# Approximate values from a learned model for materials that may not exist (not calculations)

With ML-r2SCAN+rVV10 shifted to the HSE06 gap, we obtain for Sr7Li7Y8ScTe24 [R3m, no. 160] a photon energy at which the direct absorption coefficient reaches 10 μm⁻¹ of 2.73 eV.
With ML-r2SCAN with HSE06 band edges, we obtain for V on Ge's site in Ru2Ge3 [Pbcn] (in the growth that favours it most) (remark: further charges may be stable) a charge-state -1 formation energy (EF at the VB maximum) of 1.99 eV.
Calculations on SrRu2Te5 [Pmn21, no. 31] with ML-r2SCAN meta-GGA yield an energetic preference for ferromagnetism over the lowest-lying alternative ordering of -2 meV per magnetic atom.
Calculations on Sr3Si23 [Pm-3n, no. 223] with ML-r2SCAN meta-GGA yield a root-mean-square Fermi velocity of 3.28 ×10⁵ m/s.